Q: What does ML-DFT-r2SCAN give for Au₂W₃ [P4/mbm, #127]?
A: The bulk modulus B is 235 GPa.

Q: What does ML-r2SCAN+rVV10 give for the Ac₂InTe(111) surface [Fm3̄m, #225]?
A: The workfunction is 3.41 eV.

Q: What does ML-RPBE give for the CrGaIrTi(110) surface [F4̄3m, #216]?
A: The RPBE ΔE_ads(*H) is -0.67 eV.

Q: What does ML-DFT-r2SCAN give for S dissolved in Co at 550 K?
A: The free energy of solute segregation to grain boundaries is -1.06 eV.

Q: What does ML-DFT-r2SCAN give for Ag2Tl2Te3S [C2]?
A: The static relative permittivity is 19.7.

Q: What does ML-DFT-r2SCAN give for Sm3WO6(BO3) [P63] (remark: without LO-TO splitting)?
A: The maximum zone-center phonon frequency (no LO-TO splitting) is 1328 cm⁻¹.

Task: estimate the ML-DFT-r2SCAN result for glassy silicon aluminum oxynitride (Al/(Si+Al) = 0.35, N/(N+O) = 0.37) (remark: a learned potential made the glass).
Answer: predicted gap with tail states 3.62 eV

Q: What does ML-DFT-r2SCAN give for BaNiSi [P-6m2]?
A: The bulk modulus B is 62 GPa.

Q: What does ML-r2SCAN+rVV10 with HSE06 band edges give for cubic CuI (110) covered by Ca₃WO₆ (010)?
A: The ΔEv (Ca₃WO₆ relative to CuI) is -2.68 eV.

Q: What does ML-DFT-r2SCAN give for the antimony–gallium anti-site defect pair in GaHfO₆Sb [P4₂nm, #102] (charge: 0)?
A: The formation energy of a close antisite pair is 0.65 eV.

Task: estimate the ML-DFT-r2SCAN result for amorphous SiO₂/HfO₂ with a dipole layer of Yb oxide (remark: a learned potential made the glass; this method failed a lab check; the HfO2 is largely crystalline).
Answer: threshold-voltage change (ΔVTH) -0.253 V

Task: estimate the ML-HSE06 with spin–orbit coupling result for the Ge/AlGaAs (Al content 62.5%) interface, pseudomorphic on GaAs(110) (remark: this method failed a lab check).
Answer: ΔEc (Al₀.₆₂₅Ga₀.₃₇₅As relative to Ge) 0.23 eV

Q: What does ML-DFT-r2SCAN give for As₃YZn₃ [Ama2, #40]?
A: The hole effective mass mh* is 0.37 m₀.

Q: What does ML-DFT-r2SCAN give for the B₁₂Lu₂Mg₃Sc(112) surface [P2₁/c, #14]?
A: The workfunction is 3.77 eV.

Task: estimate the ML-r2SCAN+rVV10 with HSE06 band edges result for ZnCN₂ (110) covered by Sr₃Ti₂O₇ (001).
Answer: ΔEv (Sr₃Ti₂O₇ relative to ZnCN₂) 0.69 eV

Q: What does ML-r2SCAN+rVV10 with HSE06 band edges give for P-3m1 HfS2(0001) on Fddd BaAu2P4(001)?
A: The ΔEv (HfS₂ relative to BaAu₂P₄) is -1.15 eV.

Task: estimate the ML-r2SCAN+rVV10 on a learned potential's paths result for lithium vacancy hopping in Li₅NbO₅ [C2/c, #15] (ion charge: 3, path: the easiest).
Answer: diffusion barrier 0.48 eV

Q: What does ML-r2SCAN+rVV10 with HSE06 band edges give for LuNiSb (110) covered by tetragonal HfO₂ (100), fit 2?
A: The ΔEv (HfO₂ relative to LuNiSb) is -4.63 eV.

Task: estimate the ML-r2SCAN+rVV10 result for Sb₃Se₄ [C2/m, #12].
Answer: G 11.4 GPa

Q: What does ML-r2SCAN+rVV10 give for glassy Ge₀.₂₂Sb₀.₂₄Se₀.₅₄ (remark: a learned potential made the glass)?
A: The mass density ρm is 4.96 g/cm³.

Task: estimate the ML-DFT-r2SCAN result for K5Tl10H3F12 [R-3m].
Answer: predicted band gap 2.81 eV

Task: estimate the ML-HSE06 with spin–orbit coupling result for GaAs/GaAs0.9375P0.0625 on Si0.25Ge0.75(001) (remark: this method failed a lab check).
Answer: ΔEv (GaAs relative to GaAs₀.₉₃₇₅P₀.₀₆₂₅) 0.03 eV

Q: What does ML-DFT-r2SCAN give for amorphous La91Ti9 oxide (remark: a learned potential made the glass)?
A: The εs is 26.3.

Task: estimate the ML-HSE06 with spin–orbit coupling result for the In₀.₁₈₇₅Al₀.₇₅Ga₀.₀₆₂₅As/CdSe interface, pseudomorphic on Zn₀.₅₆₂₅Cd₀.₄₃₇₅Se(110) (remark: this method failed a lab check).
Answer: ΔEv (In₀.₁₈₇₅Al₀.₇₅Ga₀.₀₆₂₅As relative to CdSe) 0.42 eV

Task: estimate the ML-RPBE result for the O₆P₂Pb(0001) surface [P6₃/mcm, #193].
Answer: RPBE ΔE_ads(*H) 1.57 eV

Q: What does ML-PBE0 give for Bi₂NbNdO₉Ti [P2₁/m, #11]?
A: The high-frequency relative permittivity is 5.21.

Q: What does ML-r2SCAN+rVV10 give for glassy B₀.₄₆Si₀.₃₂Al₀.₂₂O₁.₆₆ (remark: a learned potential made the glass)?
A: The mass density ρm is 2.13 g/cm³.

Task: estimate the ML-r2SCAN+rVV10 result for WSSe monolayer (S side down) contacted by PdTe₂.
Answer: unrelaxed interfacial cleavage energy 0.28 J m-2

Q: What does ML-DFT-r2SCAN give for Fe2S3 [P21/m]?
A: The G is 19.1 GPa.

Task: estimate the ML-DFT-r2SCAN result for the ordered Hg₁.₅Cd₀.₅GaTeCl₃(101̄) surface [P1̄, #2].
Answer: E_vac − E_VBM 6.27 eV

Q: What does ML-DFT-r2SCAN give for glassy As₀.₄₅Se₀.₃₇S₀.₁₈ (remark: a learned potential made the glass)?
A: The εs is 10.7.

Q: What does ML-r2SCAN+rVV10 give for Be₃Mg₂NpS₈Tl₂ [Pmn2₁, #31] (remark: without LO-TO splitting)?
A: The maximum zone-center phonon frequency (no LO-TO splitting) is 593 cm⁻¹.